These calculated values have been blurred a little, so none is exact

We ran approximate HSE06 on Si on Hf's site next to Si on Hf's site in polar orthorhombic HfO2 in Pca21 and found that its ε(+1/0) − E_V is 1.09 eV.
When a single Mg atom replacing Si as a nearest neighbour of N on the O sublattice in α-quartz SiO2 is calculated with approximate HSE06 (remark: Mg_Si–N_O can rearrange into a lower defect), the +1/0 ionization level above the VBM is 2.36 eV.
We ran approximate HSE06 on the Zr_La substitutional defect and an empty O lattice site side by side in hexagonal La2O3 and found that its -2/-3 level, VBM-referenced is 4.54 eV.
We ran approximate HSE06 on the F_O substitutional defect as a nearest neighbour of W substituting for Hf in Hf0.5Zr0.5O2 in hafnia's polar orthorhombic form, with Hf and Zr in alternate (001) planes and found that its transition level above valence band (+3/+2) is 2.55 eV.